Within ML-HSE06, Ba₄Ra₁₂CaSn₃Te₂₀ [#7] is found to have a predicted energy band gap of 2.0 eV.
Within ML-DD-r2SCANH with spin-orbit coupling, Ba₄Ce₄O₁₁(O₂) [#6] is found to have a predicted energy band gap of 4.6 eV.
Within ML-HSE06, Sc₂Hf₃N₆ [#12] is found to have a predicted energy band gap of 1.4 eV.
SrCoRuP₂ [#119] was studied in ML-HSE06, where its predicted energy band gap equals 0.0 eV.
Li₆BiO₆ [#166] was studied in ML-HSE06, where its predicted energy band gap equals 0.0 eV.
Mg₂Cd₃SeS₄ [#36] was studied in ML-HSE06, where its predicted energy band gap equals 2.8 eV.
Within ML-HSE06, Cs₆In₄Ag₆Te₇Se₅ [#164] is found to have a predicted energy band gap of 1.5 eV.
DyLuO₂Se [#156] was studied in ML-HSE06 (remark: 4f levels left out), where its predicted energy band gap equals 3.1 eV.